Estimates for ideal, clean interfaces

Cu₃Al(100) [Pmmn] on a MnO₂(101) [P4₂/mnm] substrate by ML-predicted r2SCAN+rVV10 (remark: this method failed a lab check: work of separation) -> work of separation 2.49 J m-2
YTaO₄(−111) with a Co(0001) overlayer by ML-predicted r2SCAN+rVV10 (remark: this method failed a lab check: a work of adhesion's change between two substrates) -> work of separation 1.15 J m-2
Cu₂GeTe₃(010) [Imm2] on a Ti₃AlC(100) [Pm-3m] substrate by ML-predicted r2SCAN+rVV10 -> work of separation 2.14 J m-2
NdPt₂(110) [Fd-3m] on a Nb₄O₅(100) [P4₂/nmc] substrate by ML-predicted r2SCAN+rVV10 -> work of separation 3.42 J m-2
IrSi(011) with a Ga(010) overlayer by ML-predicted r2SCAN+rVV10 (remark: this method has passed no lab check, and failed one on pairs that react) -> work of separation 2.42 J m-2
Pb(111) [Fm-3m] on a SrMg₂Bi₂(0001) [P-3m1] substrate by ML-predicted r2SCAN+rVV10 (remark: this method failed a lab check: work of separation) -> work of separation 0.73 J m-2
CuAu₃(110) [Pm-3m] on a TlErS₂(0001) [R-3m] substrate by ML-predicted r2SCAN+rVV10 (remark: this method failed a lab check: work of separation) -> work of separation 0.68 J m-2
PrMg₂(110) [Fd-3m] on a RbSmO₂(0001) [R-3m] substrate by ML-predicted r2SCAN+rVV10 (remark: this method failed a lab check: work of separation) -> work of separation 0.25 J m-2